InMo (Cmmm, no. 65) was studied in ML-DFT (r2SCAN), where its intraband plasma energy at the r2SCAN level equals 4.7 eV.
Within ML-hybrid DFT (HSE06), SrNp(PO4)2 (Cmce) is found to have a predicted electronic band gap of 3.7 eV.
Sc2NiB6 (110) (Pbam, no. 55) was studied in ML-RPBE, where its RPBE-calculated carbon adsorption energy ΔE_C* equals 1.6 eV.
I4/mmm In(101) on F-43m GaP(110) was studied in ML-r2SCAN+rVV10 (remark: this method failed a lab check), where its interfacial work of separation equals 0.9 J/m^2.
cubic Rb2S(110)/tetragonal AgAuF4(110) was studied in ML-r2SCAN+rVV10 (remark: this method failed a lab check), where its interfacial work of separation equals 1.2 J/m^2.
tetragonal Rb2HgO2(001) on a cubic AlAs(100) substrate was studied in ML-r2SCAN+rVV10 with HSE06 band edges, where its valence band lineup (Rb2HgO2 measured from AlAs) equals -1.3 eV.
A neutral missing O atom (v_O) in YbTe3O8 (P-1, no. 2) (O-rich) was studied in ML-DFT (r2SCAN), where its E_f equals 1.7 eV.
Cr3Te2SO15 (P-1, no. 2) was studied in ML-DFT (r2SCAN), where its static dielectric constant equals 12.